# Learned estimates of DFT results for materials that may not exist (not first-principles results)

ML-DFT (r2SCAN) run on gittinsite (CaZrSi2O7) finished: polaron binding energy E_pol (electron) = 354 meV